{"formula": "CaMnZnP2 (calcium manganese zinc phosphide)", "sg": "#164", "case": "(01-12) surface plane", "xc": "ML-r²SCAN", "VBM depth below vacuum [eV]": 3.93}
{"formula": "Cs2Nb2AgSe5S4", "sg": "#2", "case": "for T = 300 K", "xc": "ML-r2SCAN+rVV10", "κ_lat without phonon-isotope scattering [W/(m K)]": 0.62}
{"formula": "Cs7Ti7Al11As2O39", "sg": "Pna21", "xc": "ML-r²SCAN", "ΔE_f [eV per atom]": -2.91}
{"formula": "oxygen in tungsten at 600 K", "xc": "ML-r²SCAN", "free energy of solute segregation to grain boundaries [eV]": -3.16}